Machine-learning estimates for materials that may not exist (not calculations)

Compound; Symmetry; Case; Theory; Remark; Result
amorphous Be₀.₈La₀.₂O₁.₂/GaN; -; -; ML-r²SCAN with hybrid band edges; "a learned potential made the glass; this method failed a lab check"; electron barrier 2.4 eV
YMg3Pt; P21/m; -; ML-r2SCAN; -; estimated band gap 0.0 eV
F4̄3m ZnTe(110)/F4̄3m InP(100), lattice match 2; -; -; ML-r²SCAN+rVV10; this method failed a lab check; work of separation 0.9 J/m²
AgCuGaInS₄ (103); I4̄; -; ML-r2SCAN; -; surface energy 0.6 J/m2
ScPd₃/Si(001) Schottky contact; -; -; ML-r²SCAN with HSE06 band edges; this method failed a lab check; electron barrier 0.5 eV
P6₃/mcm Hf₅Ge₃(101̄0)/Cmcm NiB(010), lattice match 4; -; -; ML-r²SCAN+rVV10; this method failed a lab check; work of separation 3.8 J/m²
amorphous B46Si34Ge20 oxynitride with 14% N; -; -; ML-r²SCAN with HSE06's shift; "a learned potential made the glass; this method failed a lab check"; estimated Tauc gap 5.2 eV
a-Ge₂₆S₅₄Sb₂₀; -; -; ML-r2SCAN; a learned potential made the glass; static dielectric constant 16
a-B₂₀Se₆₂Te₁₈; -; -; ML-r²SCAN+rVV10; a learned potential made the glass; Young's modulus 16 GPa
GaO₃Sc (010); C2/c; from the bulk band edges; ML-r2SCAN; -; ionization energy 7.0 eV
Lu₂N₃Sc; P6₃/mmc; -; ML-r2SCAN; -; formation energy -2.0 eV/atom
In₀.₉₃₇₅Ga₀.₀₆₂₅As₀.₉₃₇₅Sb₀.₀₆₂₅/Al₀.₂₅Ga₀.₇₅As₀.₀₆₂₅Sb₀.₉₃₇₅ on InP(001); -; -; ML-HSE06 + spin-orbit coupling; this method failed a lab check; electron barrier from the first layer into the second 1.1 eV
F4̄3m InSb(100)/P6₃mc CdSe(112̄0); -; -; ML-r²SCAN+rVV10; this method failed a lab check; work of separation 0.6 J/m²
amorphous SiO2/HfO2 with an oxide layer of Rb, at 10.9×10¹⁴ cations/cm²; -; -; ML-r2SCAN; "a learned potential made the glass; this method failed a lab check; the HfO2 is largely crystalline"; threshold shift -2.19 V
LuVO4; I41/a; (114) surface; ML-r²SCAN+rVV10; -; surface energy 1.3 J/m2
Hg₀.₁₂₅Cd₀.₈₇₅S₀.₂₅Se₀.₇₅/Zn₀.₇₅Mg₀.₂₅S₀.₁₂₅Te₀.₈₇₅ on Zn₀.₁₂₅Cd₀.₈₇₅Se(001); -; -; ML-HSE06 + spin-orbit coupling; this method failed a lab check; hole barrier from the first layer into the second -0.6 eV